Surrogate-model predictions

Compound & Symmetry & Case & Theory & Remark & Result \\
\hline
zinc-blende ZnTe & - & As$_\text{Zn}$-N$_\text{Te}$ pair & ML-hybrid DFT (HSE06) & - & binding energy of the complex (positive = bound) for As$_\text{Zn}^{•}$ + N$_\text{Te}$′ -> (As$_\text{Zn}$–N$_\text{Te}$)$^{×}$ 0.85 eV \\
rhombohedral yttrium oxide fluoride & - & diffusion of the Sr$_\text{Y}$-Vac$_\text{Y}$ complex, -4 charge state & surrogate DFT (r2SCAN) & - & migration barrier 2.91 eV \\
ordered Hf$_{0.5}$Zr$_{0.5}$O$_{2}$ & Pc, no. 7 & Vac$_\text{O}$-Li$_\text{i}$ pair, ordered alloy structure & ML-hybrid DFT (HSE06) & shallow levels aren't counted & E(0/-1) - E$_{VBM}$ 4.8 eV \\
4H-carborundum & - & Te$_\text{Si}$-Zn$_\text{Si}$ pair & surrogate hybrid DFT (HSE06) & - & binding energy of the complex (positive = bound) for p-type limit, E$_{F}$ = E$_{v}$ 0.58 eV \\
diamond cubic elemental silicon & - & Pd$_\text{Si}$-Sn$_\text{Si}$ pair & estimated hybrid DFT (HSE06) & shallow levels aren't counted & E(+1/0) - E$_{VBM}$ 0.36 eV \\
2H-tungsten(IV) selenide & - & Al$_\text{W}$-Se$_\text{i}$ pair & ML-predicted hybrid DFT (HSE06) & - & binding energy of the complex (positive = bound) for Al$_\text{W}$′′ + Se$_\text{i}^{×}$ -> (Al$_\text{W}$–Se$_\text{i}$)′′ 0.3 eV \\
zinc-blende ZnS & - & As$_\text{Zn}$-Vac$_\text{S}$ pair & estimated hybrid DFT (HSE06) & shallow levels aren't counted & E(+3/+1) - E$_{VBM}$ 0.67 eV \\
CuAu-I ordered In$_{0.5}$Ga$_{0.5}$As & - & Sc$_\text{In}$-Ni$_\text{i}$ pair, ordered alloy structure & surrogate hybrid DFT (HSE06) & shallow levels aren't counted & E(+2/+1) - E$_{VBM}$ 0.03 eV \\
monoclinic HfO2 & P21/c & Fe on Hf's site next to W on Hf's site & ML-hybrid DFT (HSE06) & shallow levels aren't counted & E$_{CBM}$ - E(+2/+1) 5.01 eV \\
beta-Ga2O3 & C2/m & Sc on Ga's site next to Ti on Ga's site & ML-hybrid DFT (HSE06) & - & binding energy of the complex (positive = bound) for Sc$_\text{Ga}^{×}$ + Ti$_\text{Ga}^{×}$ -> (Sc$_\text{Ga}$–Ti$_\text{Ga}$)$^{×}$ 0.05 eV \\
alpha-aluminium oxide & R$\bar{3}$c, no. 167 & H$_\text{i}$-Ni$_\text{i}$ pair & ML-estimated hybrid DFT (HSE06) & - & binding energy of the complex (positive = bound) for H$_\text{i}^{•}$ + Ni$_\text{i}^{×}$ -> (H$_\text{i}$–Ni$_\text{i}$)$^{•}$ 0.84 eV \\
anatase TiO2 & I41/amd & Nb on Ti's site next to Sr on Ti's site & ML-hybrid DFT (HSE06) & - & binding energy of the complex (positive = bound) for Nb$_\text{Ti}^{•}$ + Sr$_\text{Ti}^{•}$ -> (Nb$_\text{Ti}$–Sr$_\text{Ti}$)$^{••}$ -0.04 eV \\
wurtzite aluminium nitride & P6$_{3}$mc, no. 186 & Br$_\text{N}$-Vac$_\text{N}$ pair & estimated hybrid DFT (HSE06) & - & binding energy of the complex (positive = bound) for Br$_\text{N}^{×}$ + Vac$_\text{N}$′ -> (Br$_\text{N}$–Vac$_\text{N}$)′ 1.74 eV \\
h-boron nitride & - & Se$_\text{N}$-Vac$_\text{N}$ pair & estimated hybrid DFT (HSE06) & shallow levels aren't counted & E(+2/+1) - E$_{VBM}$ 1.92 eV \\
wurtzite gallium(III) nitride & - & diffusion of the Li$_\text{Ga}$-Vac$_\text{Ga}$ complex, -5 charge state & ML-hybrid DFT (HSE06) & - & migration barrier 1.97 eV \\
rhombohedral lanthanum aluminum oxide & - & Cu$_\text{i}$-F$_\text{i}$ pair & surrogate hybrid DFT (HSE06) & - & binding energy of the complex (positive = bound) for Cu$_\text{i}^{••}$ + F$_\text{i}$′ -> (Cu$_\text{i}$–F$_\text{i}$)$^{•}$ 0.72 eV \\
tetragonal zirconium oxide & - & B$_\text{i}$ migration, -1 charge state & ML-predicted DFT (r2SCAN) & - & migration barrier 1.59 eV \\
2H-tungsten disulphide & P6$_{3}$/mmc, no. 194 & Si$_\text{S}$-Zr$_\text{W}$ pair & estimated hybrid DFT (HSE06) & - & binding energy of the complex (positive = bound) for Si$_\text{S}^{×}$ + Zr$_\text{W}$′ -> (Si$_\text{S}$–Zr$_\text{W}$)′ 0.34 eV \\
cubic scandium(III) oxide & - & Hf$_\text{Sc}$-N$_\text{O}$ pair & ML-predicted hybrid DFT (HSE06) & shallow levels aren't counted & E$_{CBM}$ - E(+1/0) 4.04 eV \\
quartz-type germanium oxide & - & I$_\text{O}$-Mn$_\text{i}$ pair & ML-hybrid DFT (HSE06) & - & binding energy of the complex (positive = bound) for I$_\text{O}^{•}$ + Mn$_\text{i}^{×}$ -> (I$_\text{O}$–Mn$_\text{i}$)$^{•}$ 0.51 eV \\
hafnon (hafnium orthosilicate) & - & K$_\text{Si}$-Mn$_\text{Hf}$ pair & estimated hybrid DFT (HSE06) & shallow levels aren't counted & E(0/-1) - E$_{VBM}$ 1.68 eV \\
zinc-blende cadmium(II) telluride & - & P$_\text{i}$ migration, +3 charge state & ML-hybrid DFT (HSE06) & - & migration barrier 1.04 eV \\
hexagonal La2O3 & P-3m1 & Y on La's site next to interstitial Li & ML-predicted hybrid DFT (HSE06) & shallow levels aren't counted & E(0/-1) - E$_{VBM}$ 5.06 eV \\
β-trisilicon tetranitride & - & Fe$_\text{Si}$-Mg$_\text{Si}$ pair & ML-hybrid DFT (HSE06) & shallow levels aren't counted & E(+1/0) - E$_{VBM}$ 0.2 eV \\